Compound & Space group & Theory & Wavelength of the reflectance dip [nm] \\
\hline
CuIrY$_{2}$ & P2$_{1}$/m & ML-r2SCAN & 571 \\
AuSi4Se5 & I4/mmm & ML-r2SCAN+rVV10 & 477 \\
ScMgPdGe & F-43m & ML-r2SCAN & 493 \\
La2TiSi4Hg4Mo & C2/m & ML-r2SCAN & 554 \\
Sn2SSe & R3m & ML-r2SCAN+rVV10 & 519 \\
Co3P8Ga & Pm-3m & ML-r2SCAN & 587 \\
Ca$_{9}$Co$_{3}$Si$_{4}$Y$_{3}$Zn$_{9}$ & Amm2 & ML-r2SCAN & 503 \\
La$_{2}$Ni$_{4}$Sn$_{5}$ & Fmmm & ML-r2SCAN & 450 \\
Ni$_{9}$Sc$_{2}$Zn & C222 & ML-r2SCAN & 464 \\
AgTaSe2 & P21212 & ML-r2SCAN+rVV10 & 490 \\
Hf$_{3}$In$_{5}$N$_{8}$ & R-3m & ML-r2SCAN & 639 \\
In$_{8}$Mg$_{7}$Ni$_{3}$Y$_{6}$ & Fmmm & ML-r2SCAN & 482 \\
Au$_{3}$Cu$_{9}$Ge$_{15}$Ir$_{5}$La$_{6}$ & P-4m2 & ML-r2SCAN & 525 \\
Fe$_{15}$Ir$_{2}$Pt$_{3}$Rh$_{2}$Zn$_{2}$ & Amm2 & ML-r2SCAN & 510 \\
Ca$_{2}$CoGeN & P4/mmm & ML-r2SCAN & 523 \\
Y4MnSeS2 & P2/m & ML-r2SCAN & 465 \\
Ta2VAuN & P4/mmm & ML-r2SCAN & 617 \\
Nb3V9Zn4 & P4/mmm & ML-r2SCAN & 456 \\
CCoGaMn$_{2}$ & P4/mmm & ML-r2SCAN & 471 \\
Co$_{4}$PdY & F-43m & ML-r2SCAN & 470 \\
AlSe$_{3}$Y$_{4}$ & Fmmm & ML-r2SCAN+rVV10 & 464 \\
CuMgPdZn & F-43m & ML-r2SCAN & 448 \\
Li$_{2}$MnNi$_{7}$PPt$_{3}$ & R-3m & ML-r2SCAN & 537 \\
Zr4Zn3Sn6Pd11 & P4/nmm & ML-r2SCAN & 455 \\